Estimated by a model fitted to DFT

HfO2(110) (Fm-3m) grown on Cs2PtCl6(110) (Fm-3m) | estimated r²SCAN+rVV10 | work of interfacial separation: 0.4 J m⁻²
P42/mnm V8N(100) on F-43m CuCl(110) | estimated r²SCAN+rVV10 (remark: this method failed a lab check: work of separation) | work of interfacial separation: 2.6 J m⁻²
Cmc21 K2Se3(100) on F-43m ZnTe(110) | estimated r²SCAN+rVV10 | work of interfacial separation: 0.6 J m⁻²
Nb4O5(100) (P4_2/nmc) grown on YB2(10-11) (P6/mmm) | estimated r²SCAN+rVV10 | work of interfacial separation: 3.7 J m⁻²
LaCuO3(01-12) (R-3c) grown on YSi2(001) (I4_1/amd) | estimated r²SCAN+rVV10 | work of interfacial separation: 6 J m⁻²
NiSb2(101) (Pnnm) grown on BaZnOS(110) (Cmcm) | estimated r²SCAN+rVV10 (remark: this method failed a lab check: work of separation) | work of interfacial separation: 1.1 J m⁻²
TiO(201) (C2/m) grown on BaSnO3(100) (Pm-3m) | estimated r²SCAN+rVV10 (remark: this method failed a lab check: work of separation) | work of interfacial separation: 3.2 J m⁻²
NbP(101) (I4_1md) grown on Cs2HgO2(101) (I4/mmm) | estimated r²SCAN+rVV10 (remark: this method failed a lab check: work of separation) | work of interfacial separation: 0.3 J m⁻²